None of the values below was calculated or measured; each is a machine-learned estimate of what the named method would yield. Some random noise has been added.

In this work, the trap binding energy (last interstitial only, all species neutral, positive if trapped) for the complex formed when a single Al interstitial joins the SeV cluster in Si (Fd-3m) at the estimated HSE06 level is 5.5 eV.
Estimated r2SCAN puts the film-substrate work of separation (including relaxation, with the impurity remaining on the surface where it is more stable) for the Ag(001)/C40-type TaSi2(11-21) interface with 11.3 atoms/nm² of H (remark: not checked against measurements) at 1.17 J/m².
With the estimated HSE06 functional, the binding energy (separated minus paired, all defects neutral) for one Ta atom in an interstitial position with an extra Nb atom between lattice sites as its nearest neighbour in Ge (Fd-3m) works out to 1.7 eV.
If you need the interfacial work of separation for the Al(111)-on-Al-ended aluminium diboride-type AlB2(0001) interface carrying 4.3e14 H atoms per square centimetre (remark: this method has passed no lab check, and failed one on pairs that react), estimated r2SCAN+rVV10 gives about 1.51 J/m2.
The estimated r2SCAN data give the dopant segregation energy (positive if the dopant prefers the semiconductor interior to every interface site) for a single Zn interstitial at the interface of SiGe(001) with an overlayer of ZrGe2 (remark: an idealized interface) as -2.01 eV.
Applied to the P-on-O substitution and interstitial Pd in adjacent positions in the Y2O3 lattice, estimated HSE06 gives the binding energy (cost of moving the two defects far apart, all species neutral) as 4.76 eV.
The table lists the estimated HSE06 neutral-pair binding energy for interstitial Zr and the Sb_Se substitutional defect side by side in ZnSe as 2.79 eV.
For reference, the estimated r2SCAN+rVV10 relaxed film-substrate work of separation for the interface between Ru(0001) and Ta2O5(100) (B-type pentoxide structure) containing N at 3/4 monolayer coverage (remark: this method failed a lab check: a work of adhesion's change between two substrates) is 0.32 J/m².
The estimated r2SCAN data give the best-site segregation energy (interface minus semiconductor interior) for an extra vanadium atom between lattice sites where WSi2 meets Si(001) (remark: an idealized interface) as -2.78 eV.
The estimated HSE06 number for the incremental interstitial binding energy of the complex formed when the Mo interstitial joins a vacant site bordered by two Sn in substitutional positions in Ge (Fd-3m) (remark: all defects neutral) is 2.00 eV.
In the estimated r2SCAN description of In(101) in contact with aluminium diboride-type ScB2(10-11) across an interface containing 2.4 atoms/nm² of Si (remark: not checked against measurements), the relaxed work of separation is 1.2 J/m².
Checked the estimated HSE06 neutral-pair binding energy for Br substituting for Si adjacent to an extra N atom between lattice sites in Si and got 1.7 eV.
For a single Cl interstitial held at a monovacancy with three B substituted in its first shell in germanium (remark: all defects neutral), the stepwise interstitial binding energy at the estimated HSE06 level of theory is 4.7 eV.
Q: What is the estimated HSE06 pairing energy (isolated neutral defects minus neutral pair, positive if bound) for the nearest-neighbour configuration of As on the O sublattice and the S_i defect in rhombohedral LaAlO3? A: about 2.08 eV.
Within the estimated r2SCAN approximation, the interfacial segregation energy for the Zn interstitial at the interface between amorphous Ti0.8Zr0.2O2 and Ge(001) (remark: an idealized interface; a learned potential made the glass) takes the value -2.5 eV.
The interfacial work of separation (both surfaces relaxed, impurity retained by the one that binds it more strongly) for the Mo(110)-on-N-ended ε-Fe2N-type Ta2N(11-21) interface carrying N at a dose of 7.8e14 cm^-2 (remark: not checked against measurements), according to estimated r2SCAN, is 2.85 J/m².
